| compound | space group | theory | ε″ (interband, 5 eV) |
|---|---|---|---|
| orthorhombic MgPdGa | Pnma, #62 | ML-DFT (r2SCAN) | 5.1 |
| tetragonal V7IrPdPt5 | P4/mmm, #123 | ML-DFT (r2SCAN) | 10 |
| hexagonal La2Ir3Ga6 | P-62m, #189 | ML-DFT (r2SCAN) | 8.1 |
| tetragonal Co4Be5 | I4/mmm, #139 | ML-DFT (r2SCAN) | 7.5 |
| hexagonal Zn2PtIn3 | P63/mmc, #194 | ML-DFT (r2SCAN) | 4.2 |
| tetragonal La9Ga4 | I4/m, #87 | ML-DFT (r2SCAN) | 5.2 |
| trigonal BaMgCu2In2 | P-3m1, #164 | ML-DFT (r2SCAN) | 4.4 |
| orthorhombic CaSmGa2Al2 | Imm2, #44 | ML-DFT (r2SCAN) | 7.5 |
| tetragonal Sc4As2N | I4/mmm, #139 | ML-DFT (r2SCAN) | 9 |
| tetragonal CaRh2Cu4 | I4/mmm, #139 | ML-DFT (r2SCAN) | 5.6 |
| monoclinic Y4AlSe2S | P2/m, #10 | ML-DFT (r2SCAN) | 6.0 |
| tetragonal Y21Be16Zn28Si4Pd3 | I4mm, #107 | ML-DFT (r2SCAN) | 7.4 |
| Mg6PtIn | Cmcm | ML-DFT (r2SCAN) | 2.2 |
| hexagonal PrAgSn | P63mc, #186 | ML-DFT (r2SCAN) | 8.4 |
| SrCo2NiAs | I4mm | ML-DFT (r2SCAN) | 6.0 |
| rhombohedral Ba3CaIr8 | R3m, #160 | ML-DFT (r2SCAN) | 7.0 |
| trigonal LaAu2Ga2Sn | P-3m1, #164 | ML-DFT (r2SCAN) | 6.1 |
| orthorhombic BaMg5InGaAu | Cmm2, #35 | ML-DFT (r2SCAN) | 2.7 |
| tetragonal LaY2AlN | P4/mmm, #123 | ML-DFT (r2SCAN) | 5.9 |
| orthorhombic ZrV2 | Cmcm, #63 | ML-DFT (r2SCAN) | 9 |
| tetragonal Sc2Zn | I4/mmm, #139 | ML-DFT (r2SCAN) | 5.6 |
| PdAgZnCu | F-43m | ML-DFT (r2SCAN) | 5.0 |
| Mn2Al3Ga3Ru6Rh4 | P4/mmm | ML-DFT (r2SCAN) | 7.5 |
| tetragonal Ca2Pd3RhAl4 | P-4m2, #115 | ML-DFT (r2SCAN) | 4.6 |
| hexagonal Hf2ZrZn6 | P6/mmm, #191 | ML-DFT (r2SCAN) | 12 |
| monoclinic Ba4AgSn | C2/c, #15 | ML-DFT (r2SCAN) | 3.3 |
| Zn15InAg2Pd2 | Ima2 | ML-DFT (r2SCAN) | 3.3 |
| Ca2Ni2Al3 | C2/m | ML-DFT (r2SCAN) | 5.4 |
| tetragonal Y5Hf2Zr3Ru5Pt10 | P4/mmm, #123 | ML-DFT (r2SCAN) | 11 |
| Ca2Pt3PdGe4 | P-4m2 | ML-DFT (r2SCAN) | 6.8 |
| triclinic Ta3Ti6Ni4BiPd2Pt12 | P1, #1 | ML-DFT (r2SCAN) | 10 |
| tetragonal Y5ScNb3Ag5Bi6 | P-4m2, #115 | ML-DFT (r2SCAN) | 9 |